amorphous Co₆₂Fe₂₃B₁₅ by ML-r2SCAN meta-GGA (remark: a learned potential made the glass) => formation energy 0.04 eV/atom